Machine-learning estimates, not calculations

1. rhombohedral perovskite lanthanum aluminum oxide, nearest-neighbor Lu_Al–O_i pair: surrogate HSE06 E_b (positive = bound) for Lu_Al^{0} + O_i^{+2} → (Lu_Al–O_i)^{+2} 0.48 eV